Surrogate-model predictions

Within ML-predicted r²SCAN+rVV10, Mg2Si(110) [Fm-3m]/GeS(001) [Pnma] is found to have an interface separation energy of 0.84 J m⁻².
Within ML-predicted r²SCAN+rVV10, ScNbO4(010) [P2/c]/C(110) [Fd-3m] is found to have an interface separation energy of 0.92 J m⁻².